glassy Si$_{0.74}$Sr$_{0.19}$B$_{0.07}$O$_{1.162}$N$_{0.408}$ was studied in ML-r2SCAN with HSE06's shift (remark: a learned potential made the glass; this method failed a lab check), where its predicted Tauc gap equals 5.45 eV.
Se on Sb's site in Mn3SbSe3 (space group Pnma) (in the growth that favours it most) was studied in ML-r2SCAN with HSE06 band edges (remark: further charges may be stable), where its formation energy with Fermi level in mid gap equals 1.12 eV.
Hf3ZrInP4Pd6 (space group P4/nmm) was studied in ML-DFT-r2SCAN, where its predicted band gap equals 0.00 eV.
Within ML-r2SCAN+rVV10 with HSE06 band edges, Fe(110) on a NaTaO$_{3}$(120) substrate is found to have an electron barrier of 0.13 eV.
Y$_{2}$NiAl intermetallic (space group Amm2) was studied in ML-r2SCAN, quasi-harmonic to first order, where its mean linear thermal expansion at 300 K by r2SCAN equals 11.6 10⁻⁶/K.
bilayer TaNiTe5 was studied in ML-r2SCAN+rVV10 (remark: this method failed a lab check), where its work of separation equals 0.347 J/m².
Within ML-r2SCAN+U, SrCu$_{4}$TiS(PS$_{4}$)$_{4}$ (space group P42$_{1}$2) is found to have a predicted band gap of 1.18 eV.
Ba$_{2}$Sb$_{3}$IrPbO$_{11}$ (space group P3m1) was studied in ML-r2SCAN+rVV10, where its formation energy equals -1.81 eV/atom.
Pd(111) on Ta2O5(100) (B-type pentoxide structure) was studied in ML-r2SCAN+rVV10 (remark: this method failed a lab check), where its work of separation equals 1.07 J/m².
Within ML-r2SCAN+rVV10, the (10-10) U$_{7}$InHg$_{15}$BrCl$_{35}$ surface (space group P3m1) is found to have a surface energy of 0.18 J/m2.
Within ML-r2SCAN+rVV10, Mg$_{2}$Zn$_{3}$TeS$_{4}$ (space group I-4m2) is found to have a mean lattice thermal conductivity with one isotope of each element at 300 K by the Boltzmann equation in r2SCAN of 10.0 W/(m K).
Within ML-DFT-r2SCAN, ordered AuGa$_{1.5}$Al$_{0.5}$ (space group P-4m2) is found to have a shear modulus of 25.0 GPa.
Within an ML model of a dielectric-dependent hybrid with spin–orbit coupling, β-Ga$_{0.75}$Al$_{1.25}$O$_{3}$/β-Al$_{1.25}$In$_{0.5}$Ga$_{0.25}$O$_{3}$ on β-In$_{0.5}$Ga$_{1.5}$O$_{3}$(−201) (remark: this method failed a lab check) is found to have a hole barrier from the first layer into the second of -0.15 eV.
Within ML-DFT-r2SCAN, a pair of Al_Ba and Ba_Al antisite defects in Ba$_{2}$Al intermetallic (space group C2/m) (charge: 0) is found to have an energy to exchange two nearby atoms of 1.89 eV.
Within ML-DFT-r2SCAN, a neutral O vacancy defect in bismuth silver oxide (BiAgO$_{2}$) (space group R-3m) (oxygen chemical potential at its upper limit) is found to have a formation energy of 2.56 eV.
Within ML-DFT-r2SCAN, Rh4BP3 (space group Pm) is found to have a bulk modulus of 210 GPa.